Estimates for ideal, clean interfaces

According to ML-estimated r2SCAN+rVV10, the A15 W(100)/Ir2Si(010) interface has an interface separation energy of 5.8 J/m2.
At the ML-estimated r2SCAN+rVV10 level, the Fe(110)/SnO2(100) interface (remark: this method failed a lab check: work of separation) shows an interface separation energy of 2.99 J/m2.